Surrogate-model predictions

Pm-3m LaCd(100) on P41212 SiO2(100) by estimated r2SCAN+rVV10 (remark: this method failed a lab check: work of separation) → ideal work of separation 3.1 J/m2
hexagonal Pt2Si3(0001) on top of rhombohedral RbLaO2(0001) by estimated r2SCAN+rVV10 (remark: this method failed a lab check: work of separation) → ideal work of separation 0.5 J/m2
Fm-3m PbSe(110) on Fm-3m CsF(100) by estimated r2SCAN+rVV10 → ideal work of separation 0.3 J/m2
Al(001) on CdF2(111) (fluorite structure) by estimated r2SCAN+rVV10 (remark: this method failed a lab check: a work of adhesion's change between two substrates) → ideal work of separation 1 J/m2
Rh(111) on Mo-terminated Mo2B(001) (CuAl2 structure) by estimated r2SCAN+rVV10 (remark: this method has passed no lab check, and failed one on pairs that react) → ideal work of separation 5.8 J/m2
orthorhombic HfTe5(010) on top of cubic LaH2(111) by estimated r2SCAN+rVV10 → ideal work of separation 1.4 J/m2
cubic ZnS(110) on top of monoclinic BaBiO3(111) by estimated r2SCAN+rVV10 → ideal work of separation 0.8 J/m2
Bi(0001) on NaCl(110) (rock salt structure) by estimated r2SCAN+rVV10 (remark: this method failed a lab check: a work of adhesion's change between two substrates) → ideal work of separation 0.2 J/m2
D03 LaMg3(110) on top of cubic Nb3Sn(110) by estimated r2SCAN+rVV10 → ideal work of separation 2.8 J/m2
P-3m1 Ta2C(0001) on Pnma MoO3(100) by estimated r2SCAN+rVV10 (remark: this method failed a lab check: work of separation) → ideal work of separation 3.6 J/m2
cubic YSb(100) on top of cubic KCl(110) by estimated r2SCAN+rVV10 (remark: this method failed a lab check: work of separation) → ideal work of separation 0.4 J/m2
Td-WTe2(001) on top of trigonal IrGe4(0001) by estimated r2SCAN+rVV10 → ideal work of separation 0.8 J/m2
orthorhombic Cu3Sn(001) on top of cubic Si(111) by estimated r2SCAN+rVV10 (remark: this method failed a lab check: work of separation) → ideal work of separation 2 J/m2
orthorhombic NbB(010) on top of tetragonal Nb3Si(100) by estimated r2SCAN+rVV10 → ideal work of separation 4.2 J/m2
hexagonal TaB2(10-12) on top of cubic K2PtCl6(100) by estimated r2SCAN+rVV10 (remark: this method failed a lab check: work of separation) → ideal work of separation 1 J/m2
P6/mmm AlB2(0001) on P63/mmc Er(0001) by estimated r2SCAN+rVV10 → ideal work of separation 4.4 J/m2
P4/nmm TaMoN(001) on P4132 Ta3Al2C(100) by estimated r2SCAN+rVV10 → ideal work of separation 3.3 J/m2
I41/amd ThSiO4(110) on I4/mmm CaO2(001) by estimated r2SCAN+rVV10 → ideal work of separation 1.1 J/m2
cubic TmAu(110) on top of tetragonal Y2BiO2(001) by estimated r2SCAN+rVV10 → ideal work of separation 2 J/m2
rhombohedral MoS2(0001) on top of hexagonal SrAgP(0001) by estimated r2SCAN+rVV10 → ideal work of separation 0.8 J/m2
cubic ScPt3(110) on top of tetragonal FeNi(001) by estimated r2SCAN+rVV10 → ideal work of separation 4.4 J/m2
P4/mmm MnPt(101) on P-3m1 CaMg2N2(0001) by estimated r2SCAN+rVV10 (remark: this method failed a lab check: work of separation) → ideal work of separation 1.6 J/m2
Bi(0001) on K-terminated KMgF3(001) (cubic perovskite structure) by estimated r2SCAN+rVV10 (remark: this method failed a lab check: a work of adhesion's change between two substrates) → ideal work of separation 0.2 J/m2
cubic HfB12(100) on top of hexagonal TaB2(0001) by estimated r2SCAN+rVV10 → ideal work of separation 5 J/m2